These calculated values have been blurred a little, so none is exact

wurtzite GaN in P63mc, nearest-neighbor pair of a F interstitial and Ge substituting for Ga by approximate HSE06 (remark: F_i can rearrange into a lower defect) -> neutral-state association energy 2.51 eV